Within ML-r²SCAN+rVV10, a film of 1T-PtTe₂(0001) on rhombohedral TlErS₂(0001) is found to have a shortest distance across the interface of 3.54 Å.
Within ML-r²SCAN+rVV10, a film of tetragonal Hf₃Si₂(100) on hexagonal CdSe(101̄0) is found to have a shortest distance across the interface of 2.54 Å.
a film of tetragonal Ba₄As₂O(110) on monoclinic Ba₂Bi₂O₅(101̄) was studied in ML-r²SCAN+rVV10, where its shortest distance across the interface equals 2.50 Å.
I41/amd Mo2N(001) on Fd-3m MgAl2O4(110) was studied in ML-r²SCAN+rVV10, where its shortest distance across the interface equals 2.01 Å.